Formula	Space group	System	Functional	Remark	Result
Fe2O3	Imma	(1110) surface	ML-r2SCAN+U	-	ionization potential 6.1 eV
LiMgAl2Tl2F11	Cc	-	ML-HSE06	-	electronic permittivity 2.4
monoclinic Na3Mg2OsO6 (40-3) surface	C2/m	from the bulk band edges	ML-HSE06	-	ionization potential 5.0 eV
hexagonal K2CeSi3O9	P63/m	-	ML-r²SCAN	-	estimated band gap 2.4 eV
amorphous Ca68Ge22Si6Ga4 oxide	-	-	ML-r2SCAN+rVV10	a learned potential made the glass	Young's modulus 73 GPa
a-Se0.55Sb0.38B0.07	-	-	ML-r2SCAN+rVV10	a learned potential made the glass	Young's modulus 20 GPa
tetragonal Pd12AgAl3	P4/mmm	-	ML-r²SCAN	-	plasma energy in r2SCAN 4.5 eV
orthorhombic SrBeOS	Cmc21	-	ML-r²SCAN	-	electronic permittivity 3.8